HfCu4IrPt2O10 (space group P-3m1) by ML-r²SCAN => width of hyperbolic range 0.058 eV
Pd7Al2Sn (space group I4/mmm) by ML-r²SCAN => width of hyperbolic range 0.000 eV